Estimates, from a fitted model

# ML-estimated E_g [eV]; ML-estimated atomic volume Ω [Å³]
Al4P0.06As0.94S2, 1.8 21
Bi9Cl3O21Tm2, 2.9 15.9
AgHfK2Se4, 1.9 29
K2Ba0.05Sr0.95C2O6 [R-3m], 6.3 14.7
As3BrO9Pb5, 2.9 18.4
BiCs4Hg3S16Ta6, 1.3 26
Cs2O17P4Sr3W, 3.9 15.9
CaHBr0.96F0.04 [P4/nmm], 5.3 19.6
Mn2Tl1.72Cd0.28O7, 1.7 11.3
S5Zr, 1.5 22
O8Sr2V2Zn [P21/c], 3.3 14.1
Bi2F10H2OSr2, 4.9 13.4
Hf0.8Zr0.2S2, 1.8 22
Li4.95Cs0.05AlSe4, 3.7 20
BiGaO6Se, 3.6 12.3
MgCa4CrS8, 1.8 22
HgNa2Se4Si, 2.3 25
GaTl0.25In0.75Ge2, 0.52 23
K2.85Rb0.15Ta2AsSe11, 1.6 28
Li1.8Na0.2TeWO6 [P21/c], 4.0 12.5
Mg3Na2Te4, 2.9 31
MgP2S10Ti2 [P21/c], 1.6 23
AgNa2S4Ta [P21/c], 2.7 25
Ba4CsGa6LiTe14, 1.4 35
Ba2Co0.25Cd0.75Si2O8, 3.2 15.2
MnHfN2, 1.6 11.3
BaNSe2Ta [Pm-3m], 0.9 22
Pb0.96Ag0.04Se, 0.27 29
CuGa0.99In0.01S2 [I-42d], 2.4 18.8
Mg0.66Zn0.34O, 5.4 9.6
GaGeSe, 1.4 24
AsLiMgS3, 2.6 19.9